| Formula | Theory | Remark | Conduction band discontinuity (insulator relative to the semiconductor) [eV] |
|---|---|---|---|
| amorphous Ta<sub>0.7</sub>Sc<sub>0.3</sub>O<sub>2.2</sub> on GaN | ML-r2SCAN with hybrid band edges | a learned potential made the glass; this method failed a lab check | 1.51 |
| amorphous La<sub>0.9</sub>Hf<sub>0.1</sub>O<sub>1.13</sub>N<sub>0.28</sub> on GaN | ML-r2SCAN with hybrid band edges | a learned potential made the glass; this method failed a lab check | 1.02 |
| amorphous Y<sub>0.8</sub>Hf<sub>0.2</sub>O<sub>0.97</sub>N<sub>0.42</sub> on GaN | ML-r2SCAN with hybrid band edges | a learned potential made the glass; this method failed a lab check | 1.00 |
| amorphous Ge<sub>0.7</sub>Ti<sub>0.3</sub>O<sub>1.3</sub> on GaN | ML-r2SCAN with hybrid band edges | a learned potential made the glass; this method failed a lab check | 1.19 |
| amorphous Ho<sub>2</sub>O<sub>3</sub> on GaN | ML-r2SCAN with hybrid band edges | a learned potential made the glass; this method failed a lab check; 4f levels left out | 1.23 |
| amorphous Ti<sub>0.8</sub>Ca<sub>0.2</sub>O<sub>1.8</sub> on 4H-SiC | ML-r2SCAN with hybrid band edges | a learned potential made the glass; this method failed a lab check | -0.39 |
| amorphous Sc<sub>2</sub>Zr<sub>2</sub>O<sub>7</sub> on GaN | ML-r2SCAN with hybrid band edges | a learned potential made the glass; this method failed a lab check | 1.51 |
| amorphous Ho<sub>0.7</sub>Zr<sub>0.3</sub>O<sub>1.2</sub>N<sub>0.3</sub> on GaN | ML-r2SCAN with hybrid band edges | a learned potential made the glass; this method failed a lab check; 4f levels left out | 1.18 |